Q: What does ML-HSE give for Y11In2SbO22 (P-3)?
A: The estimated band gap is 4.82 eV.

Task: estimate the ML-HSE result for MgZn14Cd7Ge2Te48 (Pm).
Answer: estimated band gap 1.06 eV

Q: What does ML-HSE give for Sr2LuPaO6 (P21/c)?
A: The estimated band gap is 5.41 eV.

Q: What does ML-HSE give for MnGeO4 (I41md)?
A: The estimated band gap is 2.45 eV.

Task: estimate the ML-HSE result for Cu3ZnSe4 (P-43m).
Answer: estimated band gap 0.00 eV

Q: What does ML-HSE give for Mg2V2Cr4S11 (P-1)?
A: The estimated band gap is 1.53 eV.

Task: estimate the ML-HSE result for ZnScON (Pmn21).
Answer: estimated band gap 3.49 eV

Task: estimate the ML-HSE result for ScAl3Ga3Pt4 (P4/m).
Answer: estimated band gap 0.00 eV

Task: estimate the ML-G0W0 with spin-orbit coupling result for CsLuO2 (R-3m).
Answer: estimated band gap 4.70 eV

Task: estimate the ML-HSE result for NaLi3Sm3Sb3Te8 (R-3m) (remark: 4f levels left out).
Answer: estimated band gap 0.75 eV

Task: estimate the ML-HSE result for Na2AcAlS4 (I-42m).
Answer: estimated band gap 3.73 eV

Task: estimate the ML-HSE result for Mn2TiTe4 (Imma).
Answer: estimated band gap 0.00 eV

Q: What does ML-HSE06+D3 give for Cs10Se4S (P4/n)?
A: The estimated band gap is 2.75 eV.

Task: estimate the ML-HSE result for (NO)(SbF6) (P21).
Answer: estimated band gap 5.11 eV

Q: What does ML-DD-RSH-CAM with spin-orbit coupling give for Pb3Zr2SnO12 (P2/c)?
A: The estimated band gap is 3.19 eV.

Task: estimate the ML-HSE result for C28H20N2O4 (P-1).
Answer: estimated band gap 2.85 eV

Q: What does ML-HSE give for Ba2InRuO6 (Fm-3m)?
A: The estimated band gap is 2.40 eV.

Task: estimate the ML-HSE result for RbNaInGa2Cl9 (R-3).
Answer: estimated band gap 4.78 eV

Task: estimate the ML-HSE result for Cs2Th2Se5 (C2/c).
Answer: estimated band gap 2.67 eV

Q: What does ML-HSE give for Hg5Zn3S8 (I-4m2)?
A: The estimated band gap is 1.24 eV.

Q: What does ML-HSE give for Sc9Ge5 (P63/m)?
A: The estimated band gap is 0.00 eV.

Task: estimate the ML-HSE result for TlNpO4 (P21/c).
Answer: estimated band gap 2.81 eV

Task: estimate the ML-HSE result for Th5CdAs4 (I4/m).
Answer: estimated band gap 0.00 eV

Q: What does ML-HSE give for Rh3CsSrS2 (R-3m)?
A: The estimated band gap is 0.00 eV.